Estimates from a network trained on simulations for materials that may not exist (not first-principles results).

Na4TeO5 (#87) was studied in ML-r²SCAN (remark: without LO-TO splitting), where its highest Γ-point phonon frequency equals 664 cm-1.
MoCdCaSO6 (#33) was studied in ML-r2SCAN+U (remark: without LO-TO splitting), where its highest Γ-point phonon frequency equals 1060 cm-1.
CrZn2CaN4 (#31) was studied in ML-r²SCAN (remark: without LO-TO splitting), where its highest Γ-point phonon frequency equals 860 cm-1.
Al2SrO5 (#63) was studied in ML-r2SCAN+U (remark: without LO-TO splitting), where its highest Γ-point phonon frequency equals 1022 cm-1.
sodium hydrogen selenate (NaHSeO4) (#14) was studied in ML-r²SCAN (remark: without LO-TO splitting), where its highest Γ-point phonon frequency equals 3200 cm-1.
K2WC2 (P-3m1) was studied in ML-r²SCAN (remark: without LO-TO splitting), where its highest Γ-point phonon frequency equals 1129 cm-1.
Zn3Cs7Br13 (#140) was studied in ML-r2SCAN+rVV10 (remark: without LO-TO splitting), where its highest Γ-point phonon frequency equals 229 cm-1.
Within ML-r2SCANh, Be2Eu2GeO7 (#74) (remark: without LO-TO splitting) is found to have a highest Γ-point phonon frequency of 919 cm-1.
FeLi2F5 (#15) was studied in ML-r2SCAN+U (remark: without LO-TO splitting), where its highest Γ-point phonon frequency equals 591 cm-1.
Within ML-r2SCAN+rVV10, Sr12Te6As4P6Se3 (Fd-3m) (remark: without LO-TO splitting) is found to have a highest Γ-point phonon frequency of 376 cm-1.
Within ML-r2SCAN0, Hf2Sc2O7 (#227) (remark: without LO-TO splitting) is found to have a highest Γ-point phonon frequency of 825 cm-1.
Sr10Al5Ag3Pb2O25 (P1) was studied in ML-r2SCAN+U (remark: without LO-TO splitting), where its highest Γ-point phonon frequency equals 791 cm-1.
Zn2MgSiF2 (P63/mmc) was studied in ML-r²SCAN (remark: without LO-TO splitting), where its highest Γ-point phonon frequency equals 476 cm-1.
Co24Mn3YN12 (#99) was studied in ML-r²SCAN (remark: without LO-TO splitting), where its highest Γ-point phonon frequency equals 730 cm-1.
Within ML-r²SCAN, MoZrHf3Dy (#174) (remark: without LO-TO splitting) is found to have a highest Γ-point phonon frequency of 189 cm-1.
Within ML-r²SCAN, Gd7Rh3 (Pm) (remark: without LO-TO splitting) is found to have a highest Γ-point phonon frequency of 172 cm-1.
Rb3VO(CO3)(O2)2 (Cm) was studied in ML-r²SCAN (remark: without LO-TO splitting), where its highest Γ-point phonon frequency equals 1540 cm-1.
C2H4B2O2 (C2/c) was studied in ML-HSE (remark: without LO-TO splitting), where its highest Γ-point phonon frequency equals 3377 cm-1.
hafnium molybdate (HfMo2O8) (#164) was studied in ML-r2SCAN+rVV10 (remark: without LO-TO splitting), where its highest Γ-point phonon frequency equals 1018 cm-1.
Within ML-r²SCAN, yavapaiite-type SrGeP2O8 (#12) (remark: without LO-TO splitting) is found to have a highest Γ-point phonon frequency of 1207 cm-1.
SnMgCu2Te4 (#121) was studied in ML-r2SCAN+rVV10 (remark: without LO-TO splitting), where its highest Γ-point phonon frequency equals 259 cm-1.
Mo2CrBO6 (#62) was studied in ML-r2SCAN+U (remark: without LO-TO splitting), where its highest Γ-point phonon frequency equals 1022 cm-1.
PtSi3As2 (#1) was studied in ML-r²SCAN (remark: without LO-TO splitting), where its highest Γ-point phonon frequency equals 471 cm-1.
IrSm2NaO6 (#14) was studied in ML-r²SCAN (remark: without LO-TO splitting), where its highest Γ-point phonon frequency equals 687 cm-1.
Ga23KS34 (#38) was studied in ML-HSE (remark: without LO-TO splitting), where its highest Γ-point phonon frequency equals 448 cm-1.
Within ML-r²SCAN, Ta4Ti5Y2Li4O25 (#36) (remark: without LO-TO splitting) is found to have a highest Γ-point phonon frequency of 933 cm-1.
Within ML-r2SCAN+rVV10, MgCu4As2 (R-3m) (remark: without LO-TO splitting) is found to have a highest Γ-point phonon frequency of 248 cm-1.
Within ML-r²SCAN, Ru3Si (#86) (remark: without LO-TO splitting) is found to have a highest Γ-point phonon frequency of 403 cm-1.
CsAs(CO3)2 (R-3) was studied in ML-r2SCAN+U (remark: without LO-TO splitting), where its highest Γ-point phonon frequency equals 1486 cm-1.
Sc2CoCd2S6 (#12) was studied in ML-r²SCAN (remark: without LO-TO splitting), where its highest Γ-point phonon frequency equals 325 cm-1.
AlScAg2S4 (#82) was studied in ML-r²SCAN (remark: without LO-TO splitting), where its highest Γ-point phonon frequency equals 423 cm-1.
Within ML-r²SCAN, Ru3Ti2As2 (#160) (remark: without LO-TO splitting) is found to have a highest Γ-point phonon frequency of 288 cm-1.